Estimates, from a fitted model

For each compound: ML-estimated average atomic volume [Å³]; ML-estimated heat of formation [eV/atom]; ML-estimated maximum zone-centre phonon frequency [wavenumbers]; ML-estimated characteristic Debye temperature [K]
PrCsC3O6: 14.37 -2.1 1641 292
H4C5NCl3: 14.06 -0.09 3235 208
B3GaH7S2: 12.67 -0.22 2930 264
B2C10Cl2Mn2O11: 16.19 -1.0 2136 304
Mg0.8Ni0.2HF: 9.47 -2.1 1555 627
GaH6NO: 9.83 -0.54 3125 303
As6Cr4Cu3O24: 11.92 -1.6 998 446
F4GaH4N: 8.73 -1.7 2485 419
B2LuNi3: 11.05 -0.53 635 471
ClLi4O12P3Zn3: 12.44 -2.5 1151 454
TiH5C2AsO3: 11.03 -0.9 3119 310
Ag2P3: 18.96 -0.06 440 265
CeBO3F: 12.10 -3.4 1210 418
Ga3O12Si3V2: 10.83 -2.7 1012 560
AuCsNa2O2: 20.3 -1.2 582 201
Ba4O10Sn3: 14.89 -2.6 681 452
K2FeO4: 17.06 -1.5 848 275
Ga13Mg2Pd6: 16.04 -0.51 268 286
Bi2Ti: 24.1 -0.27 210 205
Al5Fe2Te2: 18.44 -0.35 390 320
CdPH4C6BrO5: 12.81 -0.71 3326 242
As4Nb2O15: 14.00 -1.9 1045 394
BaCsLaSe3: 36.4 -2.1 173 169
Mn3O16Pb5: 11.88 -1.3 678 366